Estimated by a model fitted to DFT

formula	system	functional	binding energy with pair and constituents neutral [eV]
germanium	first-neighbour pair formed by substitutional N on the Ge site and F at an interstitial site	surrogate HSE06	1.43